# Machine-learning estimates for materials that may not exist (not simulated directly)

[ML-r2SCAN] C6H12O in Pc: band-gap shift per unit pressure = 129 meV/GPa
[ML-r2SCAN] MoAs2Se in P21/c: modulus of elasticity = 92 GPa
[ML-r2SCAN+rVV10] Al4SbP3 in Amm2: estimated min. direct gap = 0.91 eV
[ML-r2SCAN+rVV10] cubic Nb3Ge(111) on cubic TiPtGe(110): minimum interfacial distance = 2.56 Å
[ML-r2SCAN] Ba4 Ir3 O12 Sc1 in R-3m: A^U = 0.71
[ML-r2SCAN] Co3 Ti2 V1 in R-3m: Im ε_inter at ħω = 5 eV = 8.9
[ML-r2SCAN+U] SrMg2Nb2O8 in R-3, at 300 K: median mean free path of heat carriers = 7.7 nm
[ML-r2SCAN and r2SCAN+rVV10] Ge1 Te3 Tl3 in C2/m: optical polarizability = 46.5 Å³ per formula unit
[ML-r2SCAN] Ca4 Ge1 Ir2 V2 in C2/c: energy of the lowest plasmon mode = 12.4 eV
[ML-r2SCAN] Ni6IrCu in Fmmm: saturation magnetic polarisation J_s = 0.662 T
[ML-r2SCAN] As2 Be1 Si1 in I-42d: square of the maximum thickness-mode electromechanical coupling factor = 0.25 %
[ML-r2SCAN+rVV10 with HSE06 band edges] HgCd2Te3 in Cmc21, Zr on Te's site, in the growth that favours it most (remark: further charges may be stable): formation energy at the VBM for charge state -1 = 4.57 eV
[ML-r2SCAN+U] Bi1 Co1 Mn2 O6 in I4/mmm: square root of the mean-square Fermi velocity = 3.18 ×10⁵ m/s
[ML-r2SCAN+rVV10] cubic Cu3TaTe4(110) on cubic ZnS(110): minimum interfacial distance = 2.21 Å
[ML-r2SCAN] B4 Ca1 Cu1 O28 Ra4 Si8 in Fmm2: saturation magnetic polarisation J_s = 0.023 T
[ML-r2SCAN] Bi1 Ni1 Te1 in Pmn21: K/μ = 2.19